{"formula": "1L-WS2 channel with an a-Al0.8Hf0.2O0.97N0.42 dielectric", "xc": "ML-r2SCAN with hybrid band edges", "remark": "a learned potential made the glass; this method failed a lab check", "electron barrier [eV]": 1.6}
{"formula": "4H-SiC channel with an a-SnO1.45N0.36 dielectric", "xc": "ML-r2SCAN with hybrid band edges", "remark": "a learned potential made the glass; this method failed a lab check", "electron barrier [eV]": -1.6}
{"formula": "GaN channel with an a-La0.6Sc0.4O1.5 dielectric", "xc": "ML-r2SCAN with hybrid band edges", "remark": "a learned potential made the glass; this method failed a lab check", "electron barrier [eV]": 1.7}
{"formula": "SiGe channel with an a-Al0.6Ho0.4O1.09N0.27 dielectric", "xc": "ML-r2SCAN with hybrid band edges", "remark": "a learned potential made the glass; this method failed a lab check; 4f levels left out", "electron barrier [eV]": 1.9}
{"formula": "4H-SiC channel with an a-Y2Mg2O5 dielectric", "xc": "ML-r2SCAN with hybrid band edges", "remark": "a learned potential made the glass; this method failed a lab check", "electron barrier [eV]": 0.0}
{"formula": "SiGe channel with an a-Ho0.7Al0.3O1.5 dielectric", "xc": "ML-r2SCAN with hybrid band edges", "remark": "a learned potential made the glass; this method failed a lab check; 4f levels left out", "electron barrier [eV]": 2.2}
{"formula": "Si3Ge channel with an a-Ho2P2O9 dielectric", "xc": "ML-r2SCAN with hybrid band edges", "remark": "a learned potential made the glass; this method failed a lab check; 4f levels left out", "electron barrier [eV]": 3.2}
{"formula": "4H-SiC channel with an a-Al0.6Ga0.4O1.5 dielectric", "xc": "ML-r2SCAN with hybrid band edges", "remark": "a learned potential made the glass; this method failed a lab check", "electron barrier [eV]": 0.0}
{"formula": "GaN channel with an a-Hf0.8Be0.2O1.8 dielectric", "xc": "ML-r2SCAN with hybrid band edges", "remark": "a learned potential made the glass; this method failed a lab check", "electron barrier [eV]": 2.0}
{"formula": "GaN channel with an a-Nb0.5Si0.5O1.37P0.59 dielectric", "xc": "ML-r2SCAN with hybrid band edges", "remark": "a learned potential made the glass; this method failed a lab check", "electron barrier [eV]": 1.6}
{"formula": "GaN channel with an a-Si0.5Y0.5O1.07N0.46 dielectric", "xc": "ML-r2SCAN with hybrid band edges", "remark": "a learned potential made the glass; this method failed a lab check", "electron barrier [eV]": 2.1}
{"formula": "GaN channel with an a-Si0.9Lu0.1O1.95 dielectric", "xc": "ML-r2SCAN with hybrid band edges", "remark": "a learned potential made the glass; this method failed a lab check", "electron barrier [eV]": 3.8}
{"formula": "Ga2AsP channel with an a-Al0.8Ta0.2O1.7 dielectric", "xc": "ML-r2SCAN with hybrid band edges", "remark": "a learned potential made the glass; this method failed a lab check", "electron barrier [eV]": 1.7}
{"formula": "Ge channel with an a-Hf0.9La0.1O1.95 dielectric", "xc": "ML-r2SCAN with hybrid band edges", "remark": "a learned potential made the glass; this method failed a lab check", "electron barrier [eV]": 2.7}
{"formula": "amorphous Ca0.6Y0.4O1.2 on SiGe3", "xc": "ML-r2SCAN with hybrid band edges", "remark": "a learned potential made the glass; this method failed a lab check", "electron barrier [eV]": 2.0}
{"formula": "amorphous Ti0.6Zr0.4O2 on 4H-SiC", "xc": "ML-r2SCAN with hybrid band edges", "remark": "a learned potential made the glass; this method failed a lab check", "electron barrier [eV]": -0.3}
{"formula": "amorphous Zr0.7Si0.3O2 on monolayer MoS2", "xc": "ML-r2SCAN with hybrid band edges", "remark": "a learned potential made the glass; this method failed a lab check", "electron barrier [eV]": 2.0}
{"formula": "GaN channel with an a-Y0.7Hf0.3O1.65 dielectric", "xc": "ML-r2SCAN with hybrid band edges", "remark": "a learned potential made the glass; this method failed a lab check", "electron barrier [eV]": 1.6}
{"formula": "1L-MoSe2 channel with an a-Ta0.8Sc0.2O2.3 dielectric", "xc": "ML-r2SCAN with hybrid band edges", "remark": "a learned potential made the glass; this method failed a lab check", "electron barrier [eV]": 0.9}
{"formula": "SiGe3 channel with an a-Hf0.7Ga0.3O1.59N0.18 dielectric", "xc": "ML-r2SCAN with hybrid band edges", "remark": "a learned potential made the glass; this method failed a lab check", "electron barrier [eV]": 1.9}
{"formula": "4H-SiC channel with an a-Hf0.6Nb0.4O1.6N0.4 dielectric", "xc": "ML-r2SCAN with hybrid band edges", "remark": "a learned potential made the glass; this method failed a lab check", "electron barrier [eV]": -0.4}
{"formula": "1L-MoSe2 channel with an a-Si0.7Ta0.3O2.15 dielectric", "xc": "ML-r2SCAN with hybrid band edges", "remark": "a learned potential made the glass; this method failed a lab check", "electron barrier [eV]": 1.4}
{"formula": "4H-SiC channel with an a-Ga0.9Mg0.1O1.45 dielectric", "xc": "ML-r2SCAN with hybrid band edges", "remark": "a learned potential made the glass; this method failed a lab check", "electron barrier [eV]": -0.9}
{"formula": "GaN channel with an a-Hf0.6Ca0.4O1.16N0.29 dielectric", "xc": "ML-r2SCAN with hybrid band edges", "remark": "a learned potential made the glass; this method failed a lab check", "electron barrier [eV]": 1.5}